Estimated by a model fitted to DFT

According to ML-HSE06, an interstitial O atom with Te on the Ge sublattice as its nearest neighbour in diamond-cubic Ge has a binding energy (Fermi level at mid-gap) of 0.11 eV. At the ML-predicted HSE06 level, B on Ge's site next to O on Si's site in zinc-blende SiGe in F-43m (an ordered alloy) shows a complex binding energy for total charge +1 of 0.87 eV. According to ML-predicted HSE06, the S_F-V_F pair in fluorite CaF2 has a complex binding energy with E_F at the conduction band's bottom of -0.11 eV. According to ML-estimated HSE06, the nearest-neighbour pair of Te substituting for C and interstitial Li in 4H-SiC has a neutral binding energy of 0.87 eV. At the ML-predicted HSE06 level, Li occupying one Zr site with a vacancy on the Zr sublattice as its nearest neighbour in monoclinic ZrO2 shows a binding energy of the complex formed via Li_Zr(-1) + v_Zr(0) → Li_Zr–v_Zr(-1) of 1.31 eV. At the ML-HSE06 level, a sulfur atom occupying a nitrogen site beside arsenic on the gallium site in wurtzite GaN shows a binding energy when E_F lies at the conduction band's bottom of 0.57 eV. At the ML-predicted HSE06 level, the Br_As-Sn_Al pair in zinc-blende AlAs shows a binding energy at E_F = the conduction band's bottom of 0.66 eV. At the ML-predicted HSE06 level, the F_i-N_i pair in rutile SnO2 shows a binding energy when E_F lies at mid-gap of 1.4 eV. According to estimated HSE06, the nearest-neighbour pair of one C atom in place of a host O atom and interstitial Cr in monoclinic HfO2 has a binding energy (positive if they attract) (C_O(+4) + Cr_i(+2) → C_O–Cr_i(+6)) of -0.76 eV. At the estimated HSE06 level, a P atom occupying an Al site next to a vacancy on the Al site in theta-Al2O3 in C2/m shows a defect-pair binding energy for P_Al(0) + v_Al(-3) → P_Al–v_Al(-3) of 0.55 eV. At the ML-HSE06 level, the Nb_Si-Sn_Si pair in α-quartz SiO2 shows a Fermi-level-dependent binding energy at the valence band's top of 0.05 eV. According to ML-HSE06, the 1NN complex of a vacancy left by a missing S atom with a single Y atom replacing Zn in zinc-blende ZnS in F-43m has a fixed-charge binding energy (q = +3) of -0.59 eV. At the ML-predicted HSE06 level, the Cr_i-Na_i pair in HfZrO4 in Pc (an ordered alloy) shows a binding energy when E_F lies at mid-gap of -0.12 eV. According to estimated HSE06, Ba on Cd's site next to Ge on Cd's site in zinc-blende CdTe in F-43m has a defect-pair binding energy for Ba_Cd(0) + Ge_Cd(0) → Ba_Cd–Ge_Cd(0) of 0.29 eV. According to ML-estimated HSE06, the Ga_Mg substitutional defect adjacent to Zr substituting for Mg in MgO in Fm-3m has a fixed-charge binding energy for Ga_Mg(-1) + Zr_Mg(0) → Ga_Mg–Zr_Mg(-1) of 0.58 eV. At the ML-HSE06 level, Sc on Ge's site next to interstitial Mn in rutile GeO2 shows a binding energy (positive if they attract) (Sc_Ge(-1) + Mn_i(+1) → Sc_Ge–Mn_i(0)) of 0.87 eV.